Estimates, from a fitted model

ML-estimated bandgap [electron volts]
K6Ta2.33Nb1.67S25: 2.0
Cd0.94Cu0.06S: 2.3
Ba2MnGe2S6O: 3.1
TlSb0.92Ta0.08OS: 1.9
KLuZnSe3: 2.6
Cu0.7Ag1.3FeSnS4: 1.4
Cs2In2Sb2O7: 3.4
Ca0.2Sr3.8NiO6: 1.5
CuIn0.9Al0.1S2: 1.6
CuAl0.83Ga0.17O2: 3.2
CoSb0.5P0.5S: 0.39
Cu0.98Li0.02AlCl4: 4.4
KRb(GeSe4)2: 2.1
Cs2KBiBr6 (space group Fm-3m): 2.7
CdAg4Ge2O7: 2.0
KAl0.24Te1.76O6: 2.0